FeNi5P (P4/mmm) by ML-r2SCAN meta-GGA -> estimated VBM–CBM gap 0.0 eV
Al₃Zn₆Ag₂AuO₁₂ (No. 164) by ML-r2SCAN meta-GGA -> estimated VBM–CBM gap 0.9 eV
Y₂NiIr₂CuAl₂ (No. 115) by ML-r2SCAN meta-GGA -> estimated VBM–CBM gap 0.0 eV
MgIrNi₄Si₂ (No. 123) by ML-r2SCAN meta-GGA -> estimated VBM–CBM gap 0.0 eV
TaGeRu2O8 (R3m) by ML-r2SCAN meta-GGA -> estimated VBM–CBM gap 0.0 eV
NpTe6I3 (R-3c) by ML-rev-vdW-DF2 -> estimated VBM–CBM gap 0.5 eV
La₂PdZn₅ (No. 63) by ML-r2SCAN meta-GGA -> estimated VBM–CBM gap 0.0 eV
NaLu₆Sn₂P₉ (No. 19) by ML-TASK -> estimated VBM–CBM gap 0.8 eV
PdO₂ (No. 62) by ML-r2SCAN meta-GGA -> estimated VBM–CBM gap 0.7 eV
Na₆H₅F (No. 12) by ML-r2SCAN+U -> estimated VBM–CBM gap 4.6 eV
Sc₅Ni₂Ru (No. 140) by ML-r2SCAN meta-GGA -> estimated VBM–CBM gap 0.0 eV
Sr₁₆MoTe₇O₄₀ (No. 2) by ML-r2SCANh -> estimated VBM–CBM gap 4.0 eV